These calculated values have been blurred a little, so none is exact

Task: estimate the approximate HSE06 result for the C–Zr complex (C_{O}–Zr_{Al}) in sapphire (Al2O3).
Answer: association energy for C_{O}^{2-} + Zr_{Al}^{+} ⇌ (C_{O}–Zr_{Al})^{-} (isolated defects minus complex) 2 eV

Q: What does approximate HSE06 give for the Nb–H complex (Nb_{Hf}–H_{i}) in monoclinic HfO2 (space group P21/c)?
A: The association energy for neutral pair from neutral constituents (isolated defects minus complex) is 2.05 eV.

Q: What does approximate HSE06 give for the C–O complex (C_{N}–O_{i}) in β-Si3N4 (space group P63/m)?
A: The association energy for C_{N}^{+} + O_{i}^{0} ⇌ (C_{N}–O_{i})^{+} (isolated defects minus complex) is 2.37 eV.

Q: What does approximate HSE06 give for the Cu–Zn complex (Cu_{Ga}–Zn_{Ga}) in As1 Ga1?
A: The association energy for EF at midgap (isolated defects minus complex) is -0.45 eV.

Task: estimate the approximate HSE06 result for the N–O complex (N_{i}–O_{i}) in 4H-SiC (space group P63mc) (remark: N_i–O_i can rearrange into a lower defect; N_i can rearrange into a lower defect).
Answer: association energy for EF at the VBM (isolated defects minus complex) 2.29 eV

Q: What does approximate HSE06 give for the Si–vacancy complex (Si_{Ga}–V_{In}) in Ga1 In1 O4 Zn1 (space group P2/m) (an ordered alloy) (remark: Si_Ga–v_In(+2) can rearrange into a lower defect; the host may rearrange around Si_Ga–v_In(+2); a lower state of Si_Ga–v_In(+2) may be missing; Si_Ga–v_In can rearrange into a lower defect; the host may rearrange around v_In(0))?
A: The association energy for Si_{Ga}^{+} + V_{In}^{0} + h⁺ ⇌ (Si_{Ga}–V_{In})^{2+} (isolated defects minus complex) is 1.21 eV.

Q: What does approximate HSE06 give for an oxygen divacancy (V_{O}–V_{O}) in Cu2 O1 (space group Pn-3m)?
A: The association energy for V_{O}^{0} + V_{O}^{0} + e⁻ ⇌ (V_{O}–V_{O})^{-} (isolated defects minus complex) is 0.19 eV.

Q: What does approximate HSE06 give for the C–Sc complex (C_{Ga}–Sc_{Ga}) in Ga1 N1?
A: The association energy for C_{Ga}^{+} + Sc_{Ga}^{0} ⇌ (C_{Ga}–Sc_{Ga})^{+} (isolated defects minus complex) is -0.15 eV.

Task: estimate the approximate HSE06 result for N on O's site next to Zr on Si's site in α-quartz SiO2 (space group P3221).
Answer: association energy for EF at midgap (isolated defects minus complex) -0.02 eV

Task: estimate the approximate HSE06 result for the C–Mg complex (C_{O}–Mg_{Hf}) in ordered Hf0.5Zr0.5O2 (space group Pc) (an ordered alloy).
Answer: association energy for C_{O}^{2-} + Mg_{Hf}^{2-} ⇌ (C_{O}–Mg_{Hf})^{4-} (isolated defects minus complex) -1.27 eV

Q: What does approximate HSE06 give for B on Si's site next to interstitial H in HfSiO4 (space group I41/amd)?
A: The association energy for B_{Si}^{-} + H_{i}^{-} ⇌ (B_{Si}–H_{i})^{2-} (isolated defects minus complex) is -0.61 eV.

Q: What does approximate HSE06 give for the Ge–Co complex (Ge_{Si}–Co_{i}) in Si?
A: The association energy for EF at midgap (isolated defects minus complex) is -0.33 eV.